formula	functional	remark	energy of formation (E_form) [eV per atom]
amorphous AlSiScOxNy (Al:Si:Sc = 45:36:19, O:N = 77:23)	ML-DFT-r2SCAN	a learned potential made the glass	-2.68